We used a machine-learned model to estimate what the named method would give for every value below; these are not calculations or measurements. Some random noise has been added.

This section concerns W(110) on Sr-ended cubic perovskite-type SrVO3(001) with an amount of O equivalent to 0.83 ML where the two meet (remark: not checked against measurements), whose work of separation (relaxed separated slabs minus the joined interface, per unit area, with the impurity on its preferred side) in ML-predicted r2SCAN is about 1.3 J/m2.
With ML-predicted HSE06, the neutral-interstitial binding energy for the complex formed when an interstitial Ti atom joins a vacant site bordered by one As in substitutional positions in silicon is 2.74 eV.
For the Pt-on-Zn substitution and the Na interstitial on neighbouring sites in ZnTe, we find the ML-predicted HSE06 neutral-state binding energy to be 1.23 eV.
When the CuPd(110)/Sr-ended SrVO3(001) (cubic perovskite structure) interface with 9.6 atoms of S per square nanometre (remark: not checked against measurements) is treated with ML-predicted r2SCAN, the relaxed separation energy per unit area is 0.8 J/m².
The entry for an interstitial Na atom at the plane of contact between NbGe2 and Si(111) (remark: an idealized interface) records the ML-predicted r2SCAN segregation energy (final minus initial energy as the dopant leaves the semiconductor interior for the best interface site) as about -1.5 eV.
Applied to an overlayer of Rh(001) on La2SiO5(-101) (X1 oxyorthosilicate structure) with 9.7 atoms of C per square nanometre at the buried interface (remark: not checked against measurements), ML-predicted r2SCAN gives the work of separation (relaxed, with the impurity staying on whichever surface gives the lower energy) as 0.43 J/m2.
Entry for S at an interstitial site directly beside a substitutional Al atom in Ge: ML-predicted HSE06 pairing energy (isolated neutral defects minus neutral pair, positive if bound) = 0.66 eV.
Within the ML-predicted HSE06 approximation, the pair stabilization energy (energy saved by combining two neutral defects into a neutral complex) for a defect pair in zinc-blende CdTe with one Cr atom in an interstitial position next to the Ta interstitial takes the value about 3.0 eV.
With the ML-predicted HSE06 functional, the binding energy (drop in energy from two distant neutral defects to one neutral pair) for one Bi atom in place of a host O atom in the first coordination shell of vanadium at an interstitial site in anatase TiO2 works out to 1.7 eV.
The pair binding strength (energy by which the neutral pair lies below its separate neutral constituents) obtained with ML-predicted HSE06 for Ag substituting for Ga and Cr on the Ga sublattice in adjacent positions in the zinc-blende GaAs lattice is 0.1 eV.
The ML-predicted HSE06 data give the pair dissociation energy (energy needed to split the neutral pair into isolated neutral defects) for the first-neighbour pair formed by one W atom in place of a host Ge atom and Zn at a site normally held by Ge in Ge as 0.1 eV.
Entry for a complex of interstitial F and Na at an interstitial site at nearest-neighbour separation in SiGe, ordered as zinc blende (the real alloy is random): ML-predicted HSE06 binding energy (cost of moving the two defects far apart, all species neutral) = 1.3 eV.
With the ML-predicted r2SCAN+rVV10 functional, the work of separation for an overlayer of Pd(001) on MoC(10-10) (tungsten carbide structure) with S at 0.20 monolayer coverage at the buried interface (remark: this method has passed no lab check, and failed one on pairs that react) works out to about 2.9 J/m².
Question: For a defect pair in monoclinic ZrO2 with one Au atom in place of a host Zr atom next to Sb substituting for Zr, what is the pair binding strength (energy by which the neutral pair lies below its separate neutral constituents) in ML-predicted HSE06? Answer: 3.7 eV.
Note that the ML-predicted r2SCAN bulk-to-interface transfer energy (dopant energy at the best interface site minus that in the semiconductor) for the amorphous ScTaO4/SiGe(001) heterointerface hosting one S atom in an interstitial position (remark: an idealized interface; a learned potential made the glass) is about -2.47 eV.
